CaCu11 (I41/amd) | ML-r2SCAN meta-GGA | cell volume per atom 13.2 A^3/atom
MgIr5 (Cmmm, no. 65) | ML-r2SCAN meta-GGA | cell volume per atom 14.3 A^3/atom